a-Co52Fe26Si7Y15 was studied in ML-DFT (r2SCAN) (remark: a learned potential made the glass; the modulus is about 15% above a fully relaxed glass's), where its Young's modulus equals 111 GPa.

non-crystalline Ti0.68Nb0.25Ta0.07O2.16 was studied in ML-r2SCAN+rVV10 (remark: a learned potential made the glass), where its Young's modulus equals 106 GPa.

amorphous Fe44C18Si38 at 2.783 g/cm³ was studied in ML-r2SCAN+rVV10 (remark: a learned potential made the glass), where its Young's modulus equals 247 GPa.

Within ML-r2SCAN+rVV10, amorphous Zr56Si44 oxide (remark: a learned potential made the glass) is found to have a Young's modulus of 97 GPa.

Within ML-r2SCAN+rVV10, amorphous As80Zn12Ge8 oxide (remark: a learned potential made the glass) is found to have a Young's modulus of 46.4 GPa.

non-crystalline Al18B29H31N22 (mass density 1.733 g cm⁻³) was studied in ML-r2SCAN+rVV10 (remark: a learned potential made the glass), where its Young's modulus equals 90 GPa.

non-crystalline Si–H (89 at.% Si and 11 at.% H, mass density 2.258 g cm⁻³) was studied in ML-r2SCAN+rVV10 (remark: a learned potential made the glass), where its Young's modulus equals 105 GPa.

Within ML-DFT (r2SCAN), amorphous Fe74Si11P9B6 (remark: a learned potential made the glass; the modulus is about 15% above a fully relaxed glass's) is found to have a Young's modulus of 156 GPa.